Machine-learning estimates, not calculations

| Crystal | Method | Remark | Work of separation [J/m²] |
|---|---|---|---|
| film of Ir(001) on Ta2B(101) | estimated r2SCAN+rVV10 | this method has passed no lab check, and failed one on pairs that react | 6.16 |
| cubic FeRh(100)/tetragonal AgGaS2(101) interface | estimated r2SCAN+rVV10 | this method failed a lab check: work of separation | 2.63 |
| cubic Pt(100)/tetragonal Bi2O2Te(112) interface | estimated r2SCAN+rVV10 | this method failed a lab check: work of separation | 2.24 |
| Pm-3m ScPt(110) on P-6m2 WC(10-11) | estimated r2SCAN+rVV10 | - | 3.37 |